1. Ti2Ge3O10 (P42/mnm, tetragonal): an ML model of an independent-particle absorption spectrum (r2SCAN, shifted to HSE06's gap) refractive index at 589 nm 2.22
2. GaAgAl6 (P4/mmm): ML-DFT-r2SCAN interband ε2 (5 eV) 1.73
3. (100)-oriented Ca2V2O7 surface (P-1, triclinic): ML-DFT-r2SCAN predicted gap at face 2.89 eV
4. Ba2Sr2AlBF14 (P2/c, monoclinic): ML-DFT-r2SCAN elastic constant (C13) 40 GPa
5. Sr2TbGeClO7 (P21/c, monoclinic): ML-DFT-r2SCAN Debye temperature 379 K
6. Cs2AgEuCl6 (Fm-3m, cubic): ML-r2SCAN+rVV10 electron density of states mass 3.4 m_e
7. SrPd4Rh12 (Im-3): ML-DFT-r2SCAN reflectance (dip in reflectance) 66.7 %
8. Ni5PdGa2 (Pbam, orthorhombic): ML-DFT-r2SCAN resistivity times mean free path along best axis 12.1 ×10⁻¹⁶ Ω m²
9. HfRuSi (Pnma, orthorhombic): ML-DFT-r2SCAN absorption of a small sphere in water (400 to 700 nm) 11.3 μm²/μm³
10. Ba2Ni7 (P63/mmc, hexagonal): ML-DFT-r2SCAN interband ε2 (2 eV) 16.9
11. (10-11)-oriented AlAsF6 surface (R-3, rhombohedral), from the bulk band edges: ML-DFT-r2SCAN electron affinity 3.03 eV
12. SrLa2PtO6 (R3, rhombohedral): ML-r2SCAN shifted to the HSE06 gap refractive index at 589 nm (along c) 2.14